Predictions of a model fitted to DFT for possibly hypothetical materials.

Calculations on ZrRuAsN [P4/nmm] with ML-r2SCAN yield a modulus of rigidity of 74 GPa.